Machine-learning estimates, not calculations

{"formula": "α-Al2O3", "case": "Nb on Al moving with a neighbouring V_Al in charge state -2", "xc": "estimated HSE06", "migration barrier [eV]": 2.69}